Estimates for ideal, clean interfaces

BaSnO3(100) [Pm-3m] covered by AcOBr(001) [P4/nmm] / estimated r2SCAN+rVV10 / work of separation 0.45 J/m²
TlInS2(10-12) [P63/mmc] covered by W2B(001) [I4/mcm] / estimated r2SCAN+rVV10 (remark: this method failed a lab check: work of separation) / work of separation 2.68 J/m²
4H SiC(0001)A covered by KCuO2(110) [Cmcm] / estimated r2SCAN+rVV10 / work of separation 3.11 J/m²
VH2(111) [Fm-3m] covered by Cs(110) [Im-3m] / estimated r2SCAN+rVV10 / work of separation 0.63 J/m²
SrPd2(111) [Fd-3m] covered by C(0001) [P63/mmc] / estimated r2SCAN+rVV10 / work of separation 0.78 J/m²
Ru(0001) on NiGe(210) (MnP structure) / estimated r2SCAN+rVV10 (remark: this method has passed no lab check, and failed one on pairs that react) / work of separation 3.43 J/m²
C(100) [Fd-3m] covered by Ti3AlN(100) [Pm-3m] / estimated r2SCAN+rVV10 (remark: this method failed a lab check: work of separation) / work of separation 5.47 J/m²
WO3(001) [P4/nmm] covered by MnTiO3(01-12) [R-3] / estimated r2SCAN+rVV10 / work of separation 0.88 J/m²
P-3m1 Ta2C(0001) on F-43m InAs(110) / estimated r2SCAN+rVV10 (remark: this method failed a lab check: work of separation) / work of separation 2.6 J/m²
film of Na(110) on ZrO2(001) (tetragonal zirconia type) / estimated r2SCAN+rVV10 (remark: this method failed a lab check: a work of adhesion's change between two substrates) / work of separation 0.75 J/m²
I4/mmm HfH2(112) on I4/mmm TiAl3(001) / estimated r2SCAN+rVV10 / work of separation 2.44 J/m²
P42/mnm IrO2(110) on Im-3m Cr(110) / estimated r2SCAN+rVV10 / work of separation 4.76 J/m²
Fm-3m Ag(100) on Fm-3m Xe(110) / estimated r2SCAN+rVV10 (remark: this method failed a lab check: work of separation) / work of separation 0.22 J/m²
Pm-3m SrTiO3(100) on Fm-3m HoN(100) / estimated r2SCAN+rVV10 / work of separation 1.56 J/m²
TaB(001) [Cmcm] covered by W(110) [Im-3m] / estimated r2SCAN+rVV10 / work of separation 5.48 J/m²
Pb(001) on NaTaO3(010) (orthorhombic perovskite structure) / estimated r2SCAN+rVV10 (remark: this method failed a lab check: a work of adhesion's change between two substrates) / work of separation 0.37 J/m²